Surrogate-model predictions

With ML-HSE06, we obtain for a vacancy of O next to interstitial Cu in monoclinic HfO2 (P21/c) (remark: shallow levels aren't counted) a transition level for -1/-2 relative to the VBM of 5.39 eV.
With ML-estimated HSE06, we obtain for substitutional aluminum on the silicon sublattice paired with a F_C substitution in 4H-SiC (P63mc) a charge-conserving binding energy for Al_Si(-1) + F_C(+3) → Al_Si–F_C(+2) of 2.29 eV.